Output of a DFT surrogate for real and hypothetical materials (not calculations):

With ML-DFT-r2SCAN, we obtain for the (0001) surface of Ni3Zn2Ge (P-3m1) a work function of 4.6 eV.